| crystal | space group | functional | result |
|---|---|---|---|
| Na3Co2SbO6 | C2/m | ML-r2SCAN+U and HSE06 | electronic permittivity 3.38 |
| WMoS8 | Pc | ML-r2SCANh | electronic permittivity 6.47 |
| Ba2SnPbCl4F4 | P-1 | ML-r2SCAN and r2SCAN+rVV10 | electronic permittivity 3.40 |
| CaYAgSe3 | I-4m2 | ML-r2SCAN | electronic permittivity 7.07 |
| SrMn(PO4)2 | C2/m | ML-HSE06 | electronic permittivity 3.55 |
| CaMgAl4C4 | P-6m2 | ML-r2SCAN | electronic permittivity by r2SCAN 7.78 |
| Ba3CaGeN4 | P212121 | ML-r2SCAN | electronic permittivity 6.18 |
| NiMg(AsO4)F | C2/c | ML-HSE06 | electronic permittivity 2.95 |
| Sc4Cr5MoO24 | Cc | ML-r2SCAN | electronic permittivity by r2SCAN 3.67 |
| uvarovite (Ca3Cr2Si3O12) | - | ML-r2SCAN+U and HSE06 | electronic permittivity 3.35 |
| Sr2BTi3O5N3 | R3 | ML-HSE06 | electronic permittivity 5.16 |
| cesium hexafluorosilicate (Cs2SiF6) | Fmmm | ML-r2SCAN and r2SCAN+rVV10 | electronic permittivity 2.06 |